Formula, Symmetry, System, Functional, Remark, Result
Ge2 Mg2 Pt1, "C2/m, no. 12", -, ML-r2SCAN meta-GGA, -, predicted E_gap 0.00 eV
P63mc AlN(0001)B on Fm-3m Cs2SnCl6(100), -, -, ML-r²SCAN+rVV10 with HSE06 band edges, -, VBM of AlN relative to Cs₂SnCl₆ 2.12 eV
Ir1 Si1, "Pnma, no. 62", -, ML-r2SCAN meta-GGA, -, room-temperature resistivity 37.1 micro-ohm cm
As1 O4 Rh1, "I4₁md, no. 109", -, ML-r²SCAN and r²SCAN+rVV10, -, static relative permittivity 15.6
amorphous Ta63Bi31Ge6 oxide, -, -, ML-r²SCAN+rVV10, a learned potential made the glass, tensile modulus 75 GPa
Hf1 O6 V1 Zr1, "Cmm2, no. 35", -, ML-r2SCAN meta-GGA, -, rigidity modulus 104 GPa
LaYO₃/CaSnO₃ heterojunction (substrate: BiScO₃(001)), -, -, an ML model of a dielectric-dependent hybrid + spin-orbit coupling, this method failed a lab check, CBM of CaSnO₃ relative to LaYO₃ -3.05 eV
amorphous Sn68In28Al4 oxide, -, -, ML-r²SCAN+rVV10, a learned potential made the glass, density 6.58 g cm⁻³
NiMg2(AsO4)2, R-3, at 300 K, ML-r2SCAN meta-GGA, -, lattice thermal conductivity without isotope scattering 9.8 W/m-K
PoGeS2, R-3, -, ML-r²SCAN+rVV10, without LO-TO splitting, ω_max(Γ) 369 1/cm
Ti9V4C3N2, P-1, "N migration by the interstitial mechanism, path: the easiest", ML-r²SCAN on a learned potential's paths, -, activation energy for migration 2.31 eV
amorphous Sb41Ge17Te23S19, -, -, ML-r²SCAN+rVV10, a learned potential made the glass, formation energy per atom (E_form) 0.00 eV per atom
In1 Mn1 Te7 Y3, "R3̄c, no. 167", -, ML-r2SCAN meta-GGA, -, direction-averaged coefficient of linear thermal expansion (CLTE) at 300 K 12.9 10⁻⁶/K
Na2Te, Pnma, (011) surface, ML-r2SCAN meta-GGA, -, E_vac − E_VBM 4.01 eV
FeNbN, P4/nmm, (111) surface, ML-r2SCAN meta-GGA, -, WF 3.78 eV
non-crystalline Al₂₄.₂Mg₂₄.₂O₃₃.₅N₁₈, -, -, an ML model of a learned potential, -, density 2.90 g cm⁻³
ruthenium in aluminum at 900 K, -, -, ML-r2SCAN meta-GGA, -, Gibbs energy of GB segregation -0.47 eV
C₁₅H₁₂Br₂N₂, "P1̄, no. 2", -, ML-r2SCAN meta-GGA, -, optical dielectric constant calculated with r2SCAN 3.11
P1 Ta1(103) slab, "I4₁md, no. 109", -, ML-RPBE, -, RPBE-calculated adsorption energy E_ads for CO -1.62 eV
cubic KCl(110)/cubic ZnGa₂O₄(110) heterointerface, -, -, ML-r²SCAN+rVV10 with HSE06 band edges, -, VBM of KCl relative to ZnGa₂O₄ -0.24 eV
F6 Pt1 Ti1, "Fm3̄m, no. 225", -, ML-PBE0, -, predicted E_gap 4.10 eV
Ga1 N2 P1, "Fdd2, no. 43", -, ML-r2SCAN meta-GGA, -, predicted E_gap 1.21 eV
Ho1 Na1 Te2, "R3̄m, no. 166", -, ML-r2SCAN meta-GGA, without LO-TO splitting, ω_max(Γ) 163 1/cm
Cu5 Mo1 O4(203) slab, "P4/mmm, no. 123", -, ML-r2SCAN meta-GGA, -, WF 4.85 eV
SnP₃ deposited on InAlP₂(001), -, -, ML-r²SCAN with HSE06 band edges, this method failed a lab check, φ_Bn 1.01 eV
As1 Rb3 Se4, "Pmmm, no. 47", "neutral Se monovacancy, Se-rich chemical potentials", ML-r2SCAN meta-GGA, -, E_f 0.68 eV
Ag4 O4 Si1, "P4₂/n, no. 86", N-for-O substitution, ML-HSE06 hybrid DFT, further charges may be stable, charge-state transition level (-/0) referenced to the VBM 1.13 eV
CdCsFTe, P4/nmm, -, ML-r2SCAN meta-GGA, -, m_h 1.00 m_0
β-Ga₂O₃/β-Al₀.₇₅In₀.₅Ga₀.₇₅O₃ heterojunction (substrate: β-Al₀.₅In₀.₅GaO₃(001)), -, -, an ML model of a dielectric-dependent hybrid + spin-orbit coupling, this method failed a lab check, VBM of β-Ga₂O₃ relative to β-Al₀.₇₅In₀.₅Ga₀.₇₅O₃ 0.01 eV
PdGe deposited on Cd₂SeTe(001), -, -, ML-r2SCAN meta-GGA, -, interface energy 0.78 J/m2
B10 Co1 Mn1 Si6 Sn2, "Cmcm, no. 63", -, ML-DFT (PBEsol), -, formation enthalpy -0.05 eV per atom
monolayer PtTe₂ supported on Au(100), -, -, ML-r²SCAN+rVV10, -, unrelaxed work of separation W_sep 1.06 J/m2